Surrogate-model predictions

With surrogate HSE06, we obtain for a complex of substitutional carbon on the oxygen sublattice and calcium in place of one aluminum atom in θ-Al2O3 (remark: shallow levels aren't counted) a thermodynamic charge transition level (+5/+4) from the valence band of 0.42 eV. Calculations on an aluminum atom occupying a silicon site next to platinum on the carbon site in 4H-SiC with ML-estimated HSE06 (remark: shallow levels aren't counted) yield an energy of the 0/-1 transition above the valence band top of 2.13 eV. Calculations on Ca substituting for Zr next to the Sn_Zr substitutional defect in monoclinic ZrO2 with estimated HSE06 (remark: shallow levels aren't counted) yield a 0/-2 ionization level above the VBM of 1.38 eV. With surrogate HSE06, we obtain for Mo in place of one In atom paired with a S_O substitution in c-In2O3 (remark: shallow levels aren't counted) a +5/+3 level relative to the VBM of 0.69 eV. With ML-estimated HSE06, we obtain for interstitial Na as a nearest neighbour of a single N interstitial in wurtzite GaN (remark: shallow levels aren't counted) a transition level for +2/+1 relative to the VBM of 1.18 eV. With surrogate HSE06, we obtain for the Br_O-Ca_Hf pair in monoclinic HfO2 (P21/c) (remark: shallow levels aren't counted) a ε(-2/-3) − E_V of 5.58 eV. With surrogate HSE06, we obtain for Fe on Ga's site next to interstitial Be in monoclinic Ga2O3 (remark: shallow levels aren't counted) a transition level above valence band (+2/+1) of 2.47 eV.